# Values estimated by a neural network for known or invented materials

amorphous Sb20As13Ge6Se61 was studied in ML-r²SCAN (remark: a learned potential made the glass), where its static dielectric constant equals 16.3. Within ML-r²SCAN, (SiO<sub>2</sub>)<sub>0.467</sub>(MgO)<sub>0.422</sub>(La<sub>2</sub>O<sub>3</sub>)<sub>0.111</sub> glass (remark: a learned potential made the glass) is found to have a static dielectric constant of 10.6. (Ga<sub>2</sub>O<sub>3</sub>)<sub>0.566</sub>(Al<sub>2</sub>O<sub>3</sub>)<sub>0.204</sub>(WO<sub>3</sub>)<sub>0.142</sub>(SnO<sub>2</sub>)<sub>0.088</sub> glass was studied in ML-r²SCAN (remark: a learned potential made the glass), where its static dielectric constant equals 10.8. Ge<sub>24</sub>Se<sub>21</sub>S<sub>55</sub> glass (at.%) was studied in ML-r²SCAN (remark: a learned potential made the glass), where its static dielectric constant equals 5.89. Within ML-r²SCAN, amorphous As58Sb23Se19 (remark: a learned potential made the glass) is found to have a static dielectric constant of 23.6. Within ML-r²SCAN, amorphous Hf72As28 oxynitride with 50% N (remark: a learned potential made the glass) is found to have a static dielectric constant of 22.1. Within ML-r²SCAN, Ge<sub>15</sub>As<sub>4</sub>Te<sub>26</sub>Se<sub>55</sub> glass (at.%) (remark: a learned potential made the glass) is found to have a static dielectric constant of 13.3. Zr<sub>0.58</sub>Hf<sub>0.42</sub>O<sub>0.27</sub>N<sub>1.15</sub> glass was studied in ML-r²SCAN (remark: a learned potential made the glass), where its static dielectric constant equals 29.0. Within ML-r²SCAN, TiO<sub>2</sub>–PbO glass (77 mol% TiO<sub>2</sub>, 23 mol% PbO) (remark: a learned potential made the glass) is found to have a static dielectric constant of 31.1. Within ML-r²SCAN, (Nb<sub>2</sub>O<sub>5</sub>)<sub>0.361</sub>(TiO<sub>2</sub>)<sub>0.639</sub> glass (remark: a learned potential made the glass) is found to have a static dielectric constant of 27.8. Within ML-r²SCAN, amorphous La53Fe47 oxide (remark: a learned potential made the glass) is found to have a static dielectric constant of 20.8. Within ML-r²SCAN, amorphous Zr47Al37Sr16 oxide (remark: a learned potential made the glass) is found to have a static dielectric constant of 15.7. Within ML-r²SCAN, amorphous Zr84Pd16 oxide (remark: a learned potential made the glass) is found to have a static dielectric constant of 23.0. W<sub>63</sub>Si<sub>30</sub>Se<sub>7</sub> glass (at.%) was studied in ML-r²SCAN (remark: a learned potential made the glass), where its static dielectric constant equals 18.2. Within ML-r²SCAN, amorphous W43P32Ni25 oxynitride with 48% N (remark: a learned potential made the glass) is found to have a static dielectric constant of 12.4. (ZrO<sub>2</sub>)<sub>0.7</sub>(SiO<sub>2</sub>)<sub>0.18</sub>(BaO)<sub>0.12</sub> glass was studied in ML-r²SCAN (remark: a learned potential made the glass), where its static dielectric constant equals 17.6. In<sub>17</sub>As<sub>46</sub>Se<sub>37</sub> glass (at.%) was studied in ML-r²SCAN (remark: a learned potential made the glass), where its static dielectric constant equals 17.2. Within ML-r²SCAN, (SiO<sub>2</sub>)<sub>0.582</sub>(ZrO<sub>2</sub>)<sub>0.19</sub>(CaO)<sub>0.169</sub>(B<sub>2</sub>O<sub>3</sub>)<sub>0.058</sub> glass (remark: a learned potential made the glass) is found to have a static dielectric constant of 7.44. amorphous Si48Al39Y13 oxide was studied in ML-r²SCAN (remark: a learned potential made the glass), where its static dielectric constant equals 6.89. Sr<sub>13</sub>Sb<sub>12</sub>P<sub>10</sub>Se<sub>65</sub> glass (at.%) was studied in ML-r²SCAN (remark: a learned potential made the glass), where its static dielectric constant equals 16.3. WO<sub>3</sub>–ZrO<sub>2</sub> glass (80 mol% WO<sub>3</sub>, 20 mol% ZrO<sub>2</sub>) was studied in ML-r²SCAN (remark: a learned potential made the glass), where its static dielectric constant equals 11.7. Within ML-r²SCAN, Ca<sub>10</sub>Ag<sub>4</sub>Te<sub>77</sub>S<sub>9</sub> glass (at.%) (remark: a learned potential made the glass) is found to have a static dielectric constant of 35.0. Ga<sub>13</sub>Ge<sub>30</sub>Si<sub>39</sub>As<sub>18</sub> glass (at.%) was studied in ML-r²SCAN (remark: a learned potential made the glass), where its static dielectric constant equals 17.4. Within ML-r²SCAN, Te<sub>0.48</sub>Zr<sub>0.45</sub>Al<sub>0.07</sub>O<sub>1.68</sub>N<sub>0.19</sub> glass (remark: a learned potential made the glass) is found to have a static dielectric constant of 18.9.